Estimated by a model fitted to DFT

Task: estimate the ML-r²SCAN+rVV10 result for HfH₂(112) grown on RbYS₂(101̄1) (remark: this method failed a lab check: work of separation).
Answer: work of separation 0.9 J/m²

Q: What does ML-r²SCAN+rVV10 give for Ni₃P(110) grown on hexagonal BN(0001) (remark: this method failed a lab check: work of separation)?
A: The work of separation is 0.4 J/m².

Task: estimate the ML-r²SCAN+rVV10 result for Fm-3m ZrC(100) on Pm-3m NbRh3(100).
Answer: work of separation 3.5 J/m²

Task: estimate the ML-r²SCAN+rVV10 result for Fddd TiGe2(010) on Fm-3m NaBr(100) (remark: this method failed a lab check: work of separation).
Answer: work of separation 0.3 J/m²

Task: estimate the ML-r²SCAN+rVV10 result for CoS₂(100) grown on VRh₃(100).
Answer: work of separation 3 J/m²

Task: estimate the ML-r²SCAN+rVV10 result for Au(111) on top of V₂O₅(001) (remark: this method failed a lab check: a work of adhesion's change between two substrates).
Answer: work of separation 0.5 J/m²

Task: estimate the ML-r²SCAN+rVV10 result for Ni(111) on top of B-terminated HfB₂(0001) (remark: this method has passed no lab check, and failed one on pairs that react).
Answer: work of separation 5.2 J/m²

Task: estimate the ML-r²SCAN+rVV10 result for rhombohedral Ga₂O₃(011̄2) grown on Cr₂O₃(011̄2).
Answer: work of separation 3.6 J/m²